Estimates, from a fitted model

Each compound, then its ML-estimated characteristic Debye temperature [K]
Ag3O6TaZn2 = 285
GeSc4S7 (space group Pmn21) = 376
Co1.98Ni0.02OTi4 = 386
La2Tl = 161
NiRuTa2 = 295
Re3La2Si5 = 347
Al3Pt = 387
Pt2ZrSb = 186